Estimates, from a fitted model

# ML-estimated band gap [electron-volts]; ML-estimated rigidity [GPa]; ML-estimated enthalpy of formation from the elements [eV/atom]; ML-estimated heat conductivity [W/(m K)]; ML-estimated volume modulus [GPa]
NaNb0.05Sb0.95Te2 (Fm-3m), 0.60 12.9 -0.49 0.60 24.5
P6Te10Mg, 0.92 17.0 -0.09 1.15 32.0
VNi2BiO6, 1.95 46.0 -1.68 2.47 96
Zn0.57Mn0.43Al2Se4, 3.16 22.8 -1.04 1.81 47.4
Pd0.95C0.05SeO3, 2.61 13.5 -0.80 4.19 25.6
ZnSnTe3.62Ag2O0.38, 0.71 13.9 -0.30 0.64 39.3
BaO2SnS4, 2.64 16.5 -1.28 1.49 30.9
Ba2Sr0.25Ca0.75Sc2O6, 4.96 59 -3.49 1.89 110
ZnCu1.85Ag0.15SnSe4, 1.00 24.3 -0.48 2.60 60
TbNb2O5 (Pbam), 0.70 83 -3.15 2.91 166
Sn2MgNiO6, 3.22 87 -2.06 7.0 176
GaTe0.35Se0.65, 1.78 17.9 -0.74 7.5 34.5
Ca5Tl3O9F, 2.91 47.2 -2.32 2.17 119
Cu2Sn0.82Si0.18S3, 1.26 27.9 -0.45 1.90 73
CsBaCO3F (P-6m2), 6.14 17.7 -2.62 1.08 42.2
Cs0.99Cu0.01Ag2GeSe6, 1.78 11.0 -0.41 0.355 22.6
In2B(TaO4)3, 4.28 77 -2.75 3.40 203
BaNa2V4O12, 2.75 22.1 -2.55 1.69 39.5
Dy3SbS6, 1.84 31.7 -1.79 0.89 63
Rb3GdTa2Se11, 1.53 10.3 -1.09 0.63 20.2
Ca2Co3CuSi3O12, 3.12 44.8 -2.50 2.69 110
CuGa0.46In0.54Se2, 1.26 25.2 -0.55 3.77 60
BaCu2SnTe4, 0.85 17.4 -0.64 0.87 33.5
Sr3Ge2O7, 4.79 42.6 -2.76 2.71 89
Cs1.5K0.5TiAg2S4, 2.34 14.4 -1.11 0.58 26.3
Ca3P3N7, 4.46 80 -1.18 7.0 129
Gd(GaS2)3, 2.80 26.2 -1.29 1.20 56
Cs3Mo3AsO13, 3.27 14.8 -2.06 1.13 31.3
La0.75Y0.25H3, 2.09 43.8 -0.61 3.35 69
LiScTe3O8 (R-3), 4.02 28.3 -1.84 1.29 45.2
Ir0.6298Rh0.0402S2, 1.57 81 -0.47 10.2 123
NaSeBiO, 1.09 23.4 -1.11 0.92 49.1